Rough figures, taken from calculations and perturbed at random

bulk hexagonal BN, Na on interstitial sites with charge +1 by approximate HSE06 -> hopping barrier for long-range diffusion (within the (0 0 1) plane) 0.18 eV